Calculated results with some random noise added

{"compound": "α-Al2O3", "system": "nearest-neighbour pair of C substituting for O and a single N atom replacing O", "method": "approximate HSE06", "CBM-referenced depth of ε(0/-1) [eV]": 4.03}
{"compound": "hafnon, HfSiO4", "system": "Al at a site normally held by Si immediately neighbouring Y occupying one Hf site", "method": "approximate HSE06", "remark": "the host may rearrange around Al_Si–Y_Hf(+1)", "energy of the +1/-1 transition below the conduction band bottom [eV]": 6.9}
{"compound": "bulk 2H-MoS2", "system": "C on S's site next to a vacancy of S", "method": "approximate HSE06", "ε(-1/-2) measured down from the conduction band edge [eV]": 0.56}
{"compound": "monoclinic HfO2", "system": "nearest-neighbour configuration of the Sc-on-Hf substitution and Sn on the Hf sublattice", "method": "approximate HSE06", "position of the +2/0 level above the VBM [eV]": 0.12}
{"compound": "ZrSiO4", "system": "interstitial Ru atoms [+1], zircon-type, unpaired electrons: 1", "method": "approximate HSE06", "remark": "If the spin changes on the way, to 3 unpaired electrons, the barrier in r2SCAN could be as low as 1.00 eV; If the spin changes on the way, to 3 unpaired electrons, the barrier in HSE06 could be as low as 1.02 eV", "diffusion barrier (at least along [0 0 1]) [eV]": 1.55}
{"compound": "4H-SiC", "space_group": "P63mc", "system": "B at a Si site paired with a missing C atom", "method": "approximate HSE06", "binding energy evaluated at the conduction band's bottom [eV]": -0.06}
{"compound": "cubic BN", "system": "C atom occupying a B site beside substitutional C on the B sublattice", "method": "approximate HSE06", "remark": "some electrons of C_B–C_B(-4) may be the host's own; C_B–C_B(-4) may not be converged", "complex binding energy, C_B(-1) + C_B(-1) + 2 e⁻ → C_B–C_B(-4) [eV]": 1.41}
{"compound": "monoclinic ZrO2", "system": "Ca on Zr's site next to Sr on Zr's site", "method": "approximate HSE06", "remark": "the host may rearrange around Ca_Zr–Sr_Zr(-2)", "thermodynamic -2/-4 level above the valence band [eV]": 2.12}
{"compound": "α-quartz SiO2", "space_group": "P3221", "system": "nearest-neighbour configuration of Ga at a site normally held by Si and one Ge atom in place of a host Si atom", "method": "approximate HSE06", "binding energy of the pair in charge state 0 [eV]": -0.02}
{"compound": "bixbyite In2O3", "space_group": "Ia-3", "system": "carbon replacing an oxygen atom next to germanium on the indium site", "method": "approximate HSE06", "remark": "the host may rearrange around C_O–Ge_In(+5); C_O–Ge_In(+5) may not be converged; C_O(+6) may not be converged", "binding energy when E_F lies at mid-gap [eV]": -0.22}
{"compound": "wurtzite GaN", "system": "Be on Ga's site next to P on N's site", "method": "approximate HSE06", "remark": "Be_Ga–P_N(+5) can rearrange into a lower defect; Be_Ga–P_N(+5) has rearranged away from the named sites; Be_Ga–P_N(+5) may not be converged; Be_Ga–P_N can rearrange into a lower defect", "energy of the +5/+1 transition above the valence band top [eV]": 0.09}
{"compound": "wurtzite AlN", "space_group": "P63mc", "system": "Ge on Al's site next to Ge on Al's site", "method": "approximate HSE06", "remark": "the host may rearrange around Ge_Al–Ge_Al(-2)", "0/-2 ionization level above the VBM [eV]": 5.08}
{"compound": "quartz-type GeO2", "system": "one P atom in place of a host Ge atom immediately neighbouring a single O vacancy", "method": "approximate HSE06", "remark": "P_Ge–v_O(0) is lower with its parts further apart", "transition level above valence band (+1/0) [eV]": 5.24}
{"compound": "SnO", "space_group": "P4/nmm", "system": "O-site N with an adjacent O vacancy carrying total charge +1, tetragonal", "method": "approximate r2SCAN", "migration energy (within the (0 0 1) plane) [eV]": 1.26}
{"compound": "tetragonal SrTiO3", "system": "F on O's site next to a vacancy of Ti", "method": "approximate HSE06", "remark": "sensitive to the host's soft mode; the perfect host can distort, which the reference lacks; F_O–v_Ti can rearrange into a lower defect; v_Ti can rearrange into a lower defect", "stabilization energy of the pair in F_O(+1) + v_Ti(-4) → F_O–v_Ti(-3) [eV]": 0.3}
{"compound": "HfZrO4", "space_group": "Pc", "system": "complex of substitutional scandium on the hafnium sublattice and yttrium at a zirconium site, an ordered alloy", "method": "approximate HSE06", "remark": "the host may rearrange around Sc_Hf–Y_Zr(+2); the host may rearrange around Sc_Hf–Y_Zr(+1)", "transition level above valence band (+2/+1) [eV]": 0.87}
{"compound": "zinc-blende CdTe", "system": "In on Cd's site next to interstitial H", "method": "approximate HSE06", "energy lowering upon pairing, In_Cd(+1) + H_i(+1) → In_Cd–H_i(+2) [eV]": -0.52}
{"compound": "β-Ga2O3", "system": "In_Ga-V_Ga complex", "method": "approximate HSE06", "remark": "In_Ga–v_Ga can rearrange into a lower defect", "charge transition level (-1/-2) below the conduction band minimum [eV]": 2.08}
{"compound": "Y2O3", "system": "mobile interstitial Fe [0], bixbyite, unpaired electrons: 2", "method": "approximate r2SCAN", "migration barrier (in all three dimensions) [eV]": 0.96}
{"compound": "zinc-blende GaP", "system": "nearest-neighbour pair of substitutional O on the P site and an interstitial H atom", "method": "approximate HSE06", "binding energy (positive if they attract) (Fermi level at the valence band's top) [eV]": 0.87}
{"compound": "silicon", "system": "tin on the silicon site next to a V_Si vacancy", "method": "approximate HSE06", "thermodynamic -1/-2 level above the valence band [eV]": 0.08}
{"compound": "rutile TiO2", "system": "Ga_Ti-H_i pair", "method": "approximate HSE06", "remark": "sensitive to the host's soft mode", "binding energy of the neutral pair [eV]": 2.4}
{"compound": "zinc-blende ZnTe", "system": "Te vacancy with a vacancy left by a missing Te atom as its nearest neighbour", "method": "approximate HSE06", "remark": "v_Te–v_Te can rearrange into a lower defect; v_Te can rearrange into a lower defect", "binding energy (positive if they attract) (v_Te(0) + v_Te(0) → v_Te–v_Te(0)) [eV]": 0.38}
{"compound": "rutile SnO2", "system": "substitutional Ga on the Sn site adjacent to substitutional Ga on the Sn site", "method": "approximate HSE06", "remark": "the host may rearrange around Ga_Sn–Ga_Sn(+1)", "thermodynamic charge transition level (+1/0) from the valence band [eV]": -0.12}
{"compound": "zinc-blende GaAs", "system": "first-neighbour pair formed by one Cu atom in place of a host Ga atom and substitutional S on the As site", "method": "approximate HSE06", "complex binding energy, Cu_Ga(-2) + S_As(+1) → Cu_Ga–S_As(-1) [eV]": 0.75}
{"compound": "bulk 2H-WSe2", "system": "Re occupying one W site immediately neighbouring a single W vacancy", "method": "approximate HSE06", "remark": "the donor level of Re_W is probably too deep", "binding energy associated with Re_W(+1) + v_W(-2) → Re_W–v_W(-1) [eV]": 1.2}
{"compound": "BAs", "space_group": "F-43m", "system": "mobile interstitial La in charge state +3, zinc-blende", "method": "approximate r2SCAN", "remark": "r2SCAN's barrier changed by -0.31 eV from the smaller supercell to the larger, so it may not be converged in the cell's size; The final single points moved r2SCAN's barrier by +0.19 eV, so it depends on the k-points, or on which electronic state a run finds", "diffusion barrier (in all three dimensions) [eV]": 3.02}
{"compound": "cubic diamond (C)", "system": "H interstitial", "method": "approximate HSE06", "location of ε(+1/0) above the valence band edge [eV]": 1.54}
{"compound": "β-Si3N4", "system": "interstitial H atom with an interstitial O atom as its nearest neighbour", "method": "approximate HSE06", "remark": "the host may rearrange around H_i–O_i(-1); the host may rearrange around O_i(-2)", "binding energy (positive if they attract) (H_i(+1) + O_i(-2) → H_i–O_i(-1)) [eV]": 2.88}
{"compound": "germanium", "system": "As_Ge substitution next to Si replacing a Ge atom", "method": "approximate HSE06", "reaction energy gain for As_Ge(+1) + Si_Ge(0) → As_Ge–Si_Ge(+1) [eV]": -0.32}
{"compound": "CuAu-I ordered InGaAs2", "system": "silicon atom occupying a gallium site paired with a silicon atom occupying an indium site, an ordered alloy", "method": "approximate HSE06", "remark": "Si_Ga–Si_In(+2) can rearrange into a lower defect", "binding energy (positive if they attract) (Fermi level at the conduction band's bottom) [eV]": -0.51}